Surrogate-model predictions

We ran ML-HSE06 on the nearest-neighbour pair of F occupying one O site and the Li interstitial in polar orthorhombic HfO2 (remark: shallow levels aren't counted) and found that its ε(-3/-4) − E_V is 5.99 eV.